Estimates for ideal, clean interfaces

ML-estimated r²SCAN+rVV10 predicts that P-3m1 Sb₂Te(0001) grown on I4/m Nb₅Te₄(100) has a work of separation per unit area of 0.2 J/m2.

ML-estimated r²SCAN+rVV10 gives P4/mmm NbIr(100) grown on F-43m ZnSe(100) (remark: this method failed a lab check: work of separation) a work of separation per unit area of 2.35 J/m2.

ML-estimated r²SCAN+rVV10 gives a film of Ni(111) on Zr-terminated 211 MAX-structured Zr₂SnC(0001) (remark: this method has passed no lab check, and failed one on pairs that react) an interface separation energy of 4.82 J/m2.

ML-estimated r²SCAN+rVV10 predicts that P6₃/mmc Dy(10-10) grown on Pm-3m BaMoO₃(100) has a work of separation per unit area of 3.13 J/m2.

ML-estimated r²SCAN+rVV10 predicts that P-6m2 WC(11-20) grown on Fm-3m ThSe(100) has a work of separation per unit area of 2.72 J/m2.

ML-estimated r²SCAN+rVV10 predicts that C2/m TaSb₂(001) grown on C2/m ZnV₂O₆(10-1) (remark: this method failed a lab check: work of separation) has a work of separation per unit area of 2.08 J/m2.

ML-estimated r²SCAN+rVV10 gives I41/amd YSi2(103) on P63/mmc AuSn(10-11) a work of separation per unit area of 1.54 J/m2.

ML-estimated r²SCAN+rVV10 gives R-3 CaSnO₃(01-12) grown on I4₁/amd TaBO₄(110) a work of separation per unit area of 1.14 J/m2.

ML-estimated r²SCAN+rVV10 predicts that Al(111) on NiSi2(110) (fluorite structure) (remark: this method has passed no lab check, and failed one on pairs that react) has an interface separation energy of 2.02 J/m2.

ML-estimated r²SCAN+rVV10 gives Pm-3n Mo₃Ge(111) grown on I-42d MgSiAs₂(100) (remark: this method failed a lab check: work of separation) a work of separation per unit area of 3.15 J/m2.

ML-estimated r²SCAN+rVV10 predicts that Pmmn Cu₃Ge(001) grown on P-3m1 SrZn₂As₂(10-11) (remark: this method failed a lab check: work of separation) has a work of separation per unit area of 1.16 J/m2.

ML-estimated r²SCAN+rVV10 predicts that P4₂/nmc Nb₄O₅(101) grown on Cmcm AgCuS(100) (remark: this method failed a lab check: work of separation) has a work of separation per unit area of 1.82 J/m2.